All results below come from a machine-learned surrogate that estimates what the named method would give; none is a calculation or measurement. Some random noise has been added.

With exchange and correlation described by estimated r2SCAN, the segregation energy (final minus initial energy as the dopant leaves the semiconductor interior for the best interface site) for substitutional In at an interface site in the amorphous Al0.6Si0.4O1.7/Si(001) stack (remark: an idealized interface; a learned potential made the glass) is -0.2 eV.
[estimated r2SCAN] The dopant segregation energy (positive if the dopant prefers the semiconductor interior to every interface site) for one P atom in place of a host Si atom at the RhGe/SiGe(110) interface (remark: an idealized interface) is -0.7 eV.
The estimated r2SCAN functional places the interfacial dopant segregation energy for substitutional Zn at the TiPt3/Si(001) interface (remark: an idealized interface) at -1.4 eV.
Property: best-site segregation energy; system: one As atom in place of a host Si atom sitting between the EuSi2 film and the Si(001) surface (remark: an idealized interface); estimated r2SCAN value: -1.7 eV.
The solute segregation energy (energy with the dopant at its preferred interface site less that with it in the semiconductor) that estimated r2SCAN assigns to one Ge atom in place of a host Si atom in the interfacial region of amorphous ErLaO3/Si(001) (remark: an idealized interface; a learned potential made the glass) is 0.3 eV.
As for an interstitial Cl atom at the buried interface of amorphous Al2Mg2O5-covered Si(001) (remark: an idealized interface; a learned potential made the glass), the interfacial segregation energy (energy at the preferred interface site, taking the semiconductor interior as zero) with estimated r2SCAN comes out at about -4.7 eV.
The interface segregation energy obtained with estimated r2SCAN for one Cl atom in an interstitial position at the junction of Sr5Si3 (relaxed from COD 8101453) and SiGe(001) (remark: an idealized interface) is about -5.4 eV.
Checked the estimated r2SCAN segregation energy for a substitutional Ge atom at the Si(111) face beneath a layer of BaGe (relaxed from COD 2311050) (remark: an idealized interface) and got 0.2 eV.
The estimated r2SCAN result for the interfacial segregation energy of one Pt atom in an interstitial position at the Cu/Si(110) interface (remark: an idealized interface) is -1.3 eV.
